1. Rb3LiPu2Se6 (C2/m, No. 12): ML-r2SCAN+rVV10 predicted band gap 0.5 eV
2. NbIr2Se6 (C2/m): ML-r2SCAN+rVV10 predicted band gap 0.0 eV
3. Ba2Pt4Sb3Si (P-4m2, No. 115): ML-r²SCAN predicted band gap 0.0 eV
4. CeY3N4 (Cmmm): ML-r²SCAN predicted band gap 0.0 eV
5. CaMg2Ti2O7 (Imm2): ML-r²SCAN predicted band gap 2.7 eV
6. Te2H8N4S6Hg (P-1, No. 2): ML-r2SCAN+rVV10 predicted band gap 2.2 eV
7. SnTaMo2 (Imm2, No. 44): ML-r²SCAN predicted band gap 0.0 eV
8. Mn6InFe9As4 (P-6m2, No. 187): ML-r²SCAN predicted band gap 0.0 eV
9. Co2Sb3TiS8 (R-3m, No. 166): ML-r²SCAN predicted band gap 0.0 eV
10. CsRbBeBr4 (Cmm2, No. 35): ML-r2SCAN+rVV10 predicted band gap 5.2 eV
11. Be3Sn4BSN7 (P312, No. 149): ML-r2SCAN+rVV10 predicted band gap 1.0 eV
12. LaSnTe2 (R3m, No. 160): ML-r2SCAN+rVV10 predicted band gap 0.0 eV